Estimates, from a fitted model

Slide 4: Rb2NaLaCl6 at a glance
ML-estimated enthalpy of formation: -2.40 eV per atom
Students should remember that Cr0.2GaMn2.8C has an ML-estimated volume per atom of 11.50 Å³.
KBaF3 / ML-estimated C44 / 23 GPa
-- ML-estimated Poisson's ratio of Hf2V3C4N is 0.22
Example 2.3. KNdSnS4 has an ML-estimated electron affinity of 2.90 electron-volts.
At room temperature, Ba0.92Eu0.08Tm2Se4 has an ML-estimated band-gap energy of 1.7 eV.
The ML-estimated thermal conductivity κ associated with Si2Ge3Te6 is 1.06 W/(m K).
Thanks — so Mn5Ba6O15 has an ML-estimated bulk modulus of 142 GPa, right?